Estimates for ideal, clean interfaces

{"formula": "P6₃/mmc Os (0001)/P6₃mc InN (0001)B interface", "xc": "ML-estimated r2SCAN+rVV10", "remark": "this method failed a lab check: work of separation", "work of separation [J/m²]": 3.09}
{"formula": "I4/m Ti₅Te₄ (110)/P-3m1 Ho₂O₂Se (01-11) interface", "xc": "ML-estimated r2SCAN+rVV10", "remark": "this method failed a lab check: work of separation", "work of separation [J/m²]": 1.16}
{"formula": "Li (110)/spinel-type MgAl₂O₄ (001)", "xc": "ML-estimated r2SCAN+rVV10", "remark": "this method failed a lab check: a work of adhesion's change between two substrates", "work of separation [J/m²]": 0.93}
{"formula": "Im-3m K (110)/P6₃/mcm Ti₅Si₃ (0001) interface", "xc": "ML-estimated r2SCAN+rVV10", "work of separation [J/m²]": 0.95}